trigonal RaCa₂F₆(0001) surface (P3̄m1, no. 164) by ML-r²SCAN+U => E_vac − E_VBM 7.91 eV
crystalline Os3Nb on amorphous ZrO2 with 7 O/nm² between them by ML-r2SCAN (remark: a learned potential made the glass; this method failed a lab check) => effective work function 4.81 eV